Crystal & Symmetry & Method & Debye temperature [K] \\
\hline
Sr$_5$(BO$_3$)$_3$F & Cm, monoclinic & ML-DFT (r2SCAN) & 376 \\
BaSrOSe & P4/nmm, tetragonal & ML-r2SCAN+rVV10 & 231 \\
Mg$_4$As$_6$ON$_{12}$ & I$\bar{4}$3m, cubic & ML-DFT (r2SCAN) & 583 \\
Nb$_5$Re$_{24}$ & I$\bar{4}$3m, cubic & ML-DFT (r2SCAN) & 322 \\
Cd$_2$SiS$_4$ & C2, monoclinic & ML-DFT (r2SCAN) & 256 \\
Cr$_2$WO$_5$ & C2/c, monoclinic & ML-r2SCAN+U & 552 \\
double perovskite Ba$_2$LaIrO$_6$ & R$\bar{3}$, rhombohedral & ML-DFT (r2SCAN) & 311 \\
Ba$_4$YSn$_3$O$_{12}$ & Im$\bar{3}$m, cubic & ML-DFT (r2SCAN) & 470 \\
ordered Zn$_{0.5}$Cd$_{0.5}$Se & Cm, monoclinic & ML-r2SCAN+rVV10 & 219 \\
Mg$_4$CSc$_3$O$_8$ & R$\bar{3}$m, rhombohedral & ML-DFT (r2SCAN) & 811 \\
Ta4TeC2P & P-6m2 & ML-DFT (r2SCAN) & 407 \\
ErTaPd4Al2 & P4/mmm & ML-DFT (r2SCAN) & 244 \\
Rh$_3$IrSn$_4$ & Pm, monoclinic & ML-DFT (r2SCAN) & 266 \\
Zn2Ga4Cu8Pd3Rh3 & P4/mmm & ML-DFT (r2SCAN) & 346 \\
CaLaCu$_2$ & R3m, rhombohedral & ML-r2SCAN+rVV10 & 177 \\
SrGd$_4$Mn$_2$NbO$_4$ & Pmn2$_1$, orthorhombic & ML-r2SCAN+U & 331 \\
Ni$_2$Mn$_3$Ti(GeO$_4$)$_6$ & P1, triclinic & ML-r2SCAN+U & 602 \\
Cr$_2$Zn$_6$Ag & C2/m, monoclinic & ML-DFT (r2SCAN) & 317 \\
Zr$_4$OY & I4$_1$md, tetragonal & ML-DFT (r2SCAN) & 343 \\
Ba$_4$Ni$_3$Ga & Pmm2, orthorhombic & ML-DFT (r2SCAN) & 129 \\
Mg2NiAl3Cu4 & P-4m2 & ML-DFT (r2SCAN) & 359 \\
La8CPo3S3 & R-3m & ML-DFT (r2SCAN) & 229 \\
Mg$_{12}$Al$_3$Ga$_2$Cu$_5$Pt$_6$ & P4/m, tetragonal & ML-DFT (r2SCAN) & 322 \\
BaLaCs$_6$ & Pmm2, orthorhombic & ML-DFT (r2SCAN) & 102 \\
SrCoRuSi2 & I-4m2 & ML-DFT (r2SCAN) & 429 \\
RbCdZn$_2$(BO$_3$)$_2$F & P$\bar{3}$1c, trigonal & ML-DFT (r2SCAN) & 382 \\
BaCa2Mn2 & P4/mbm & ML-DFT (r2SCAN) & 220 \\
Cd$_8$Pt$_2$In & Pmmm, orthorhombic & ML-DFT (r2SCAN) & 176 \\
SrCu$_2$Ag$_3$ & P6/mmm, hexagonal & ML-DFT (r2SCAN) & 241 \\
V$_3$F & Pm$\bar{3}$n, cubic & ML-DFT (r2SCAN) & 594 \\
Hf12Ti2Ge3N5 & Imma & ML-DFT (r2SCAN) & 364 \\
Ba$_2$Zn$_8$Fe$_6$Pt$_{10}$Rh$_3$ & P1, triclinic & ML-DFT (r2SCAN) & 252 \\